ML-r2SCAN+rVV10 predicts that amorphous Hf41Ti37Mg13Co9 oxide (remark: a learned potential made the glass) has a density (d) of 6.56 g/cm^3.